Provenance: each value below was estimated by a machine-learned model emulating the named method, and none was calculated or measured. Some random noise has been added.

Modelling a single Au atom replacing Be immediately neighbouring a single Ti interstitial in wurtzite BeO with surrogate HSE06, one finds that the pair binding energy (neutral charge states, negative if unbound) is 7.33 eV.
What does surrogate r2SCAN give for the best-site segregation energy of an interface between PtIn2 and Si(001) containing interstitial N (remark: an idealized interface)? about -2.3 eV.
What does surrogate r2SCAN give for the interfacial work of separation of Na(110) deposited over 10.6 H atoms per square nanometre on Si-ended FeSi-type CoSi(111) (remark: not checked against measurements)? 1.11 J/m2.
Our surrogate r2SCAN+rVV10 estimate of the relaxed work of separation (cost per unit area of detaching the film, with the impurity on the more favourable face) for a layer of Ru(0001) on a substrate of rock salt-type SrO(110) with P at a coverage of 1/4 ML sandwiched between them (remark: this method failed a lab check: a work of adhesion's change between two substrates) is 1.97 J/m2.
Surrogate r2SCAN+rVV10 | RuAl(110) on VC(001) (rock salt structure) with S at an areal density of 6.5 nm^-2 where the two meet (remark: this method has passed no lab check, and failed one on pairs that react) | work of adhesion (energy per area to part the interface into relaxed surfaces, leaving the impurity where the energy is lower) | 0.5 J/m²
When a monovacancy with three P substituted in its first shell in Si (Fd-3m) after capturing interstitial Cr is treated with surrogate HSE06, the trap binding energy (last interstitial only, all species neutral, positive if trapped) is 3.11 eV.
Property: segregation energy per dopant atom; system: Na at an interstitial site at the plane of contact between amorphous Al0.6Ti0.4O1.7 and Si(001) (remark: an idealized interface; a learned potential made the glass); surrogate r2SCAN value: -3.66 eV.
The surrogate r2SCAN value of the relaxed work of adhesion for Pb(111) deposited over 10.4 atoms of P per square nanometre on rhombohedral trifluoride-type AlF3(01-12) (remark: not checked against measurements) is 0.11 J/m2.
The table lists the surrogate HSE06 binding energy (energy released when two neutral defects form a neutral pair) for the Zr_Ge substitutional defect in the first coordination shell of Ru on the Si sublattice in SiGe, ordered as zinc blende (the real alloy is random) as 1.39 eV.
Question: For an overlayer of Au(111) on KCl(001) (rock salt structure) with S impurities at 8.6e14 cm⁻² at the buried interface (remark: this method failed a lab check: a work of adhesion's change between two substrates), what is the work of separation (relaxed separated slabs minus the joined interface, per unit area, with the impurity on its preferred side) in surrogate r2SCAN+rVV10? Answer: 0.5 J/m2.
